According to ML-r²SCAN, Y₁₈Mg₂ZnBi₄As₂ [P3̄m1, trigonal] has a L* of 71.7. At the ML-r²SCAN level, the Y-Nb-Al compound Y₃Nb₂Al₉ [Immm, orthorhombic] shows an ω_p,max of 2.77 eV. At the ML-r2SCAN+U level, ordered Cs₀.₅K₀.₅VSe₂O₇ [I4/mmm, tetragonal] shows a T_MFA of 17.2 K. According to ML-r2SCAN with spin–orbit coupling, SrGa2O6 [P312] has a conduction band spin splitting parameter α_c of 0.0596 eV Å. According to ML-r2SCAN+rVV10, C₁₂H₁₀Br₂HgN₂O₄ [P1̄, triclinic] has a hydrostatic pressure coefficient of the energy gap of -108 meV/GPa. At the ML-r²SCAN level, BaSnF6 [R-3m] shows a glass limit of κ_lat of 0.787 W/(m K). At the ML-r²SCAN level, Ca3Rh2Ga [Pmmm] shows an imaginary part of the dielectric constant due to interband transitions at 1.25 eV of 22.6. At the ML-r²SCAN level, Y4MnAg5 [P63/mmc] shows a ρλ product along the best axis of 18.1 ×10⁻¹⁶ Ω m².